Q: What does ML-r²SCAN give for trigonal O$_8$RbS$_2$Sc (P-3m1) (remark: without LO-TO splitting)?
A: The highest phonon wavenumber at q = 0 (without LO–TO splitting) is 1296 1/cm.

Q: What does ML-r²SCAN give for monoclinic O$_6$PaScSr$_2$ (P2$_1$/c) (remark: without LO-TO splitting)?
A: The highest phonon wavenumber at q = 0 (without LO–TO splitting) is 742 1/cm.

Q: What does ML-r2SCAN+rVV10 give for orthorhombic Ba$_2$BiSe$_5$Y (Cmc2$_1$) (remark: without LO-TO splitting)?
A: The highest phonon wavenumber at q = 0 (without LO–TO splitting) is 220 1/cm.

Q: What does ML-r2SCANh give for monoclinic Cd$_3$O$_4$Rb$_2$ (Cm) (remark: without LO-TO splitting)?
A: The highest phonon wavenumber at q = 0 (without LO–TO splitting) is 542 1/cm.

Task: estimate the ML-r²SCAN result for orthorhombic MoNd$_2$O$_6$ (P2$_1$2$_1$2$_1$) (remark: without LO-TO splitting).
Answer: highest phonon wavenumber at q = 0 (without LO–TO splitting) 842 1/cm

Q: What does ML-r2SCAN+rVV10 give for orthorhombic CuRbSe$_3$Zr (Aea2) (remark: without LO-TO splitting)?
A: The highest phonon wavenumber at q = 0 (without LO–TO splitting) is 246 1/cm.

Task: estimate the ML-r²SCAN result for hexagonal InNTi$_2$ (P6$_3$/mmc) (remark: without LO-TO splitting).
Answer: highest phonon wavenumber at q = 0 (without LO–TO splitting) 569 1/cm

Q: What does ML-r²SCAN give for NaLuF4 (P21/m) (remark: without LO-TO splitting)?
A: The highest phonon wavenumber at q = 0 (without LO–TO splitting) is 488 1/cm.

Q: What does ML-PBEsol+U give for tetragonal As$_2$LaO$_2$Ru$_2$Th (P4mm) (remark: without LO-TO splitting)?
A: The highest phonon wavenumber at q = 0 (without LO–TO splitting) is 443 1/cm.

Q: What does ML-r²SCAN give for orthorhombic AlNi$_6$ZnZr$_4$ (Fmm2) (remark: without LO-TO splitting)?
A: The highest phonon wavenumber at q = 0 (without LO–TO splitting) is 321 1/cm.

Q: What does ML-r2SCAN+rVV10 give for trigonal Mg$_2$Sb$_2$Sr (P-3m1) (remark: without LO-TO splitting)?
A: The highest phonon wavenumber at q = 0 (without LO–TO splitting) is 245 1/cm.

Q: What does ML-r2SCAN+rVV10 give for orthorhombic Cs$_2$I$_6$Pa (Pmm2) (remark: without LO-TO splitting)?
A: The highest phonon wavenumber at q = 0 (without LO–TO splitting) is 163 1/cm.

Q: What does ML-r2SCAN+U give for rhombohedral CoInLaO$_5$ (R-3) (remark: without LO-TO splitting)?
A: The highest phonon wavenumber at q = 0 (without LO–TO splitting) is 667 1/cm.

Q: What does ML-r²SCAN give for monoclinic Al$_2$CaCd$_2$Dy$_6$S$_{17}$Sn$_2$ (P2$_1$/c) (remark: without LO-TO splitting)?
A: The highest phonon wavenumber at q = 0 (without LO–TO splitting) is 460 1/cm.

Task: estimate the ML-r2SCAN+rVV10 result for cubic As$_4$Ga$_3$Y (P-43m) (remark: without LO-TO splitting).
Answer: highest phonon wavenumber at q = 0 (without LO–TO splitting) 255 1/cm

Q: What does ML-r²SCAN give for tetragonal SnY$_2$Zn$_2$ (P4/mbm) (remark: without LO-TO splitting)?
A: The highest phonon wavenumber at q = 0 (without LO–TO splitting) is 203 1/cm.

Task: estimate the ML-r²SCAN result for cubic C$_7$Ga$_8$P (F-43m) (remark: without LO-TO splitting).
Answer: highest phonon wavenumber at q = 0 (without LO–TO splitting) 876 1/cm

Task: estimate the ML-r2SCAN+rVV10 result for monoclinic Na$_4$SiH$_{18}$C$_{14}$S$_5$ (Cc) (remark: without LO-TO splitting).
Answer: highest phonon wavenumber at q = 0 (without LO–TO splitting) 3205 1/cm

Task: estimate the ML-r²SCAN result for Cu2ZnTiTe4 (I-42m) (remark: without LO-TO splitting).
Answer: highest phonon wavenumber at q = 0 (without LO–TO splitting) 261 1/cm

Q: What does ML-r²SCAN give for Cs3NpO4(OH)2·3H2O (C2/c) (remark: without LO-TO splitting)?
A: The highest phonon wavenumber at q = 0 (without LO–TO splitting) is 3704 1/cm.

Q: What does ML-r²SCAN give for V5Ge3 (P63/mcm) (remark: without LO-TO splitting)?
A: The highest phonon wavenumber at q = 0 (without LO–TO splitting) is 353 1/cm.

Task: estimate the ML-r²SCAN result for monoclinic As$_2$SY$_2$ (C2/c) (remark: without LO-TO splitting).
Answer: highest phonon wavenumber at q = 0 (without LO–TO splitting) 280 1/cm

Q: What does ML-r²SCAN give for rhombohedral AgAl$_2$O$_8$Si$_2$Tl (R3) (remark: without LO-TO splitting)?
A: The highest phonon wavenumber at q = 0 (without LO–TO splitting) is 1123 1/cm.

Task: estimate the ML-r2SCAN+rVV10 result for CsBaVTe4 (P21/m) (remark: without LO-TO splitting).
Answer: highest phonon wavenumber at q = 0 (without LO–TO splitting) 297 1/cm

Q: What does ML-r²SCAN give for cubic CoAsS (cobalt sulfarsenide) (P2$_1$3) (remark: without LO-TO splitting)?
A: The highest phonon wavenumber at q = 0 (without LO–TO splitting) is 390 1/cm.

Q: What does ML-r2SCAN+rVV10 give for cubic NbS$_4$Tl$_3$ (I-43m) (remark: without LO-TO splitting)?
A: The highest phonon wavenumber at q = 0 (without LO–TO splitting) is 432 1/cm.

Q: What does ML-r²SCAN give for tetragonal SSbScZn (P4/nmm) (remark: without LO-TO splitting)?
A: The highest phonon wavenumber at q = 0 (without LO–TO splitting) is 317 1/cm.

Task: estimate the ML-r2SCAN+U result for orthorhombic Ba$_3$O$_9$PuU (Pmn2$_1$) (remark: without LO-TO splitting).
Answer: highest phonon wavenumber at q = 0 (without LO–TO splitting) 777 1/cm

Task: estimate the ML-PBEsol+U result for monoclinic CdF$_8$LaNi (C2) (remark: without LO-TO splitting).
Answer: highest phonon wavenumber at q = 0 (without LO–TO splitting) 574 1/cm

Task: estimate the ML-r2SCAN+U result for tetragonal CoF$_6$NiSr (P4$_2$nm) (remark: without LO-TO splitting).
Answer: highest phonon wavenumber at q = 0 (without LO–TO splitting) 499 1/cm

Q: What does ML-r2SCAN+U give for Li7Fe5O12 (Immm) (remark: without LO-TO splitting)?
A: The highest phonon wavenumber at q = 0 (without LO–TO splitting) is 650 1/cm.

Q: What does ML-r²SCAN give for tetragonal BCo$_2$GeY (I4mm) (remark: without LO-TO splitting)?
A: The highest phonon wavenumber at q = 0 (without LO–TO splitting) is 543 1/cm.